Surrogate-model predictions

| Crystal | Space group | System | Functional | Complex binding energy for neutral pair from neutral constituents (energy released on pairing) [eV] |
|---|---|---|---|---|
| CuAu-I ordered InGaAs₂ | P4̄m2 | Vac_As–Y_Ga, chemically ordered alloy | estimated DFT-HSE06 | 0.48 |